- trigonal Li2Pt(NO3)6 (space group P3), chlorine dopant on an oxygen site: ML-hybrid DFT (HSE06) (remark: further charges may be stable) trap level Et − Ev (0/+) 1.40 eV
- tetragonal Rb2PdCl4 (space group P4/mmm): ML-r2SCAN+rVV10 (remark: without LO-TO splitting) highest-frequency Γ mode without LO–TO splitting 327 cm⁻¹
- orthorhombic AgBiZnO4 (space group Imma): ML-hybrid DFT (HSE06) predicted band gap Eg 0.24 eV
- monoclinic Y2AuGe2 (space group C2/m): ML-DFT (r2SCAN) rigidity modulus 51 GPa
- monoclinic SnCl2F2 (space group C2/c): ML-hybrid DFT (HSE06) predicted band gap Eg 4.32 eV
- orthorhombic Zn2GeS4 (space group Imma): ML-r2SCAN+rVV10 predicted band gap Eg 0.00 eV
- monoclinic Na2ZnIn2S5 (space group Cm), tin dopant on an indium site: ML-hybrid DFT (HSE06) (remark: further charges may be stable) trap level Et − Ev (0/+) 1.88 eV
- monoclinic SrAc2O4 (space group C2/m): ML-r2SCAN+rVV10 mh* 2.60 mₑ
- BaAgSn2Se6 (space group C2/c): ML-r2SCAN+rVV10 rigidity modulus 10.4 GPa
- cubic K2Mo3Se4 (space group Pm-3m), selenium vacancy: ML-r2SCAN with HSE06 band edges (remark: further charges may be stable) trap level Et − Ev (−/0) 1.20 eV
- orthorhombic AgBaVO4 (space group Pnma): ML-r2SCAN+rVV10 rigidity modulus 25.4 GPa
- a-ZrO2 with a largely disordered Zr3Ni overlayer: ML-DFT (r2SCAN) (remark: a learned potential made the glass; this method failed a lab check) effective work function (EWF) 3.62 eV
- β-Ga2O3(001)–ScRh3 interface: ML-r2SCAN with HSE06 band edges (remark: this method failed a lab check) Schottky barrier height for electrons 0.07 eV
- amorphous S76Mg24 oxynitride with 14% N: ML-DFT (r2SCAN) (remark: a learned potential made the glass) form. energy -2.08 eV atom⁻¹
- Sr2Pd3SnGe4 (space group P-4m2): ML-DFT (r2SCAN) formation energy per atom -0.61 eV atom⁻¹
- AlInN2(010) (Pmc2_1) [wurtzite (10-10)]/TaB(010) (Cmcm): ML-r2SCAN+rVV10 (remark: this method failed a lab check) W_sep 3.92 J/m^2